Machine-learning estimates, not calculations

Sn incorporated on the Si sublattice neighboring antisite Si on the O sublattice in sinoite (Si2N2O) was studied in ML-predicted HSE (remark: shallow levels aren't counted), where its (-/2-) double acceptor level above the valence band equals 4 eV.

Within surrogate r²SCAN, Zn migration by the vacancy mechanism in SiC in P63mc (4H, on C's site, paired with a vacancy of C, charge 0) is found to have a migration barrier of 4.51 eV.

Si incorporated on the Al sublattice neighboring Li incorporated on the Al sublattice in corundum (Al2O3) was studied in ML-estimated HSE, where its pairing energy (neutral pair from neutral constituents, energy cost of separating the pair) equals 7.26 eV.

A K interstitial defect neighboring Cl incorporated on the O sublattice in m-ZrO2 was studied in ML-estimated HSE, where its pairing energy ((Cl_O-K_i)^{2+} from Cl_O^{+} + K_i^{+}, energy cost of separating the pair) equals 0.01 eV.

A Fe interstitial defect neighboring Sc incorporated on the Be sublattice in bromellite (BeO) was studied in surrogate HSE (remark: shallow levels aren't counted), where its (2+/+) double donor level below the conduction band equals 5.2 eV.

Within estimated HSE, Re incorporated on the Al sublattice neighboring Be incorporated on the Al sublattice in AlAs (remark: shallow levels aren't counted) is found to have a (+/0) donor level below the conduction band of 1.31 eV.

Within ML-estimated HSE, interstitial Ti diffusion in MgO (q = +3) is found to have a migration barrier of 1.67 eV.

Sb incorporated on the In sublattice neighboring F incorporated on the O sublattice in cubic In2O3 was studied in estimated HSE, where its pairing energy (Fermi level at the host's own trapped hole's level, energy cost of separating the pair) equals -0.95 eV.

Within estimated HSE, a Fe interstitial defect neighboring a Fe interstitial defect in Si (remark: shallow levels aren't counted) is found to have a (+/0) donor level above the valence band of 0.73 eV.

Within surrogate HSE, Ta on Si's site next to interstitial O in beta-Si3N4 in P63/m (remark: shallow levels aren't counted) is found to have a (-/2-) double acceptor level above the valence band of 5.18 eV.

Interstitial La diffusion in GaSb (q = +3) was studied in estimated r²SCAN, where its migration barrier equals 1.3 eV.

Zn incorporated on the Ge sublattice neighboring B incorporated on the Ge sublattice in rutile GeO2 was studied in ML-HSE, where its pairing energy ((B_Ge-Zn_Ge)^{+} from B_Ge^{0} + Zn_Ge^{+}, energy cost of separating the pair) equals 1.03 eV.

Li incorporated on the Ga sublattice neighboring Br incorporated on the O sublattice in β-Ga2O3 in C2/m was studied in estimated HSE (remark: shallow levels aren't counted), where its (0/-) acceptor level above the valence band equals 1.43 eV.

Within estimated HSE, S incorporated on the O sublattice neighboring Ca incorporated on the Zr sublattice in ordered Hf0.5Zr0.5O2 in Pc (an ordered alloy) (remark: shallow levels aren't counted) is found to have a (6+/4+) transition level above the valence band of 0.76 eV.

W on B's site next to interstitial H in h-BN in P63/mmc was studied in surrogate HSE, where its pairing energy ((W_B-H_i)^{0} from W_B^{+} + H_i^{-}, energy cost of separating the pair) equals 2.91 eV.

Within surrogate HSE, antisite Zn on the O sublattice neighboring Cu incorporated on the Zn sublattice in ZnO is found to have a pairing energy ((Cu_Zn-Zn_O)^{2+} from Cu_Zn^{0} + Zn_O^{2+}, energy cost of separating the pair) of 1.15 eV.

Within ML-predicted HSE, P incorporated on the Mo sublattice neighboring Ni incorporated on the Mo sublattice in 2H-MoS2 in P6_3/mmc is found to have a pairing energy ((Ni_Mo-P_Mo)^{0} from Ni_Mo^{0} + P_Mo^{0}, energy cost of separating the pair) of 0.27 eV.

Within ML-estimated r²SCAN, interstitial Zr diffusion in LaAlO3 in R-3c (rhombohedral, q = +2) is found to have a migration barrier of 1.69 eV.

A Cu interstitial defect neighboring a Cr interstitial defect in monoclinic HfO2 was studied in ML-estimated HSE, where its pairing energy ((Cr_i-Cu_i)^{6+} from Cr_i^{4+} + Cu_i^{2+}, energy cost of separating the pair) equals -1.33 eV.

A Cu interstitial defect neighboring a Be interstitial defect in HfSiO4 in I4_1/amd was studied in ML-HSE, where its pairing energy (EF at midgap, energy cost of separating the pair) equals -0.48 eV.

Interstitial Sb diffusion in Cu2O in Pn-3m (cuprite, q = +5) was studied in ML-predicted HSE, where its migration barrier equals 1.4 eV.

Interstitial H diffusion in SiO2 in P3_221 (α-quartz, q = +1) was studied in ML-HSE, where its migration barrier equals 0.55 eV.

Within ML-estimated HSE, B on Zn's site next to interstitial Ni in ZnTe in F-43m (remark: shallow levels aren't counted) is found to have a (+/-) transition level below the conduction band of 0.29 eV.

Antisite La on the O sublattice neighboring Ga incorporated on the La sublattice in hexagonal La2O3 in P-3m1 was studied in estimated HSE, where its pairing energy (EF at the CBM, energy cost of separating the pair) equals 1.62 eV.